Estimates for ideal, clean interfaces

formula & functional & work of separation W$_{sep}$ [J/m^2] \\
\hline
Pnnm Pd$_2$B(010) grown on I4/mcm Ni$_2$B(101) & ML-r2SCAN+rVV10 & 3.75 \\
Pm-3m LaPd3(100) on P63/mmc Ti(0001) & ML-r2SCAN+rVV10 & 4.6 \\